Properties predicted by machine learning for possibly hypothetical materials (not simulated directly)

## Cu₆As₄S₉ in P1, selenium on the sulfur site
ML-DFT-HSE06 results
remark: further charges may be stable
acceptor ionization energy (0/-): 0.93 eV